Estimates, from a fitted model

Columns: ML-estimated lattice constant a [ångströms]; ML-estimated formation enthalpy [eV/atom]; ML-estimated heat conductivity [W/(m K)]; ML-estimated Debye temperature [kelvins]
EuCuSH (P4/nmm) 4.000 -1.08 2.6 284
Ba0.5La0.5FeO2.9 (Pm-3m) 3.903 -2.59 7.0 449
SmFe0.25Ru0.75AsO0.92F0.08 (P4/nmm) 4.065 -1.98 2.5 317
Ba2.91Ho1.09Bi3 (I-43d) 10.56 -1.09 0.73 151
Cu$_{0.09}$Li$_{0.36}$Ag$_{0.5}$InTe$_2$ (I$\bar{4}$2d) 6.64 -0.44 1.0 166
SrMn$_3$O$_4$ (Pm$\bar{3}$n) 6.094 -2.25 3.4 445
LaPt$_{0.0168}$Ni$_{0.8232}$Bi$_{2.04}$ (P4/nmm) 4.679 -0.67 10 190
Rb$_2$KAl$_3$F$_{12}$ (R$\bar{3}$m) 6.114 -3.70 2.3 404